ML estimates:

[ML-r2SCAN] CuHg2InS4 in I-42m, point defect V_Cu (q = 0), at the Cu-rich extreme: energy of formation = 0.94 eV
[ML-r2SCAN] amorphous SiO2 with a Ti3Ba metal gate (remark: a learned potential made the glass; this method failed a lab check): effective work function = 2.81 eV